Estimates, from a fitted model

# ML-estimated energy gap [electron volts]; ML-estimated volume per atom [Å³]; ML-estimated coefficient of thermal conductivity [W/(cm K)]
Fmmm Cs2Zn3Se4 3.16, 29, 0.0086
CuInS1.5O0.5 1.44, 18.9, 0.0259
Ba3Eu3.68Gd0.32O9 3.55, 17.2, 0.0218
NaBrO2 2.98, 16.3, 0.0172
Bi2Se2S 0.40, 28, 0.0107
K2Bi2Ru2O11 0.79, 15.7, 0.0290
AlPt2N4Cl12F19 2.71, 18.3, 0.0115
CaCl2O6 7.60, 14.9, 0.0221
K0.9604La0.0196MnO3 1.44, 14.2, 0.0235
Hf0.9Bi0.1S3 1.68, 21, 0.0260
P-6m2 CsBaGeO3F 5.45, 19.7, 0.0115
MnC2(ON)2 4.59, 13.0, 0.0368
CsK2TlSbP 0.64, 37, 0.0053
PdSeO 1.08, 16.6, 0.084
Sc2K3Cu0.94Au0.06Se12 1.43, 27, 0.0077
Ag2Ga2GeS6 2.73, 22, 0.0070
BaRh2O4 1.76, 13.7, 0.0447
Tl2Sn(PS3)2 2.30, 25, 0.0061
HoB(PO4)2 8.33, 11.5, 0.0418
Na5TeNO4 3.24, 14.9, 0.0150
Ni1.68Mg0.32GeO4 3.86, 10.1, 0.056
Fe2CoWO6 1.73, 10.8, 0.0292
Au0.04Cr2.96Cl4 2.11, 21, 0.0129
Ge3Zn0.02Pb4.98O11 3.35, 16.8, 0.0164